Surrogate-model predictions

- germanium, Pd_Ge-F_i pair: ML-HSE06 (remark: shallow levels aren't counted) 0/-1 ionization level above the VBM 0.2 eV
- anatase TiO2 in I41/amd, C_O-Mg_Ti complex: ML-HSE06 (remark: shallow levels aren't counted) ε(0/-1) − E_V 3.46 eV